Surrogate-model predictions

Task: estimate the ML-predicted HSE06 result for Sr at a site normally held by Si and Bi at a site normally held by Si on neighbouring sites in silicon (remark: shallow levels aren't counted).
Answer: transition level above valence band (+2/+1) 0.03 eV

Task: estimate the ML-predicted HSE06 result for the first-neighbour pair formed by a single Te atom replacing O and interstitial Mn in hexagonal La2O3 (P-3m1).
Answer: binding energy with pair and constituents neutral 0.49 eV

Task: estimate the ML-estimated HSE06 result for the Mo_Ga-Sn_Ga pair in wurtzite GaN.
Answer: fixed-charge binding energy for Mo_Ga(+1) + Sn_Ga(+1) → Mo_Ga–Sn_Ga(+2) -0.35 eV

Q: What does ML-HSE06 give for a complex of Si occupying one O site and B occupying one Hf site at nearest-neighbour separation in polar orthorhombic HfO2?
A: The binding energy (positive if they attract) (B_Hf(-1) + Si_O(-2) → B_Hf–Si_O(-3)) is 1.52 eV.